Approximate values from a learned model for materials that may not exist (not calculations):

PtGe in Pnma, (011) surface
functional: ML-r²SCAN
adsorption energy of H by r2SCAN: -0.26 eV

Cl$_2$Ge$_2$Hg$_3$ in I2$_1$3, no. 199
functional: ML-r²SCAN+rVV10
hole mass: 0.66 m_e

PbBiHfO4Cl in P21/c
functional: ML-r²SCAN+rVV10
bulk modulus: 62 GPa

AuCu$_{11}$Fe$_4$Li$_2$Pd$_4$ in I4/m, no. 87
functional: ML-r²SCAN
phonon-limited resistivity at 300 K: 10.0 μΩ cm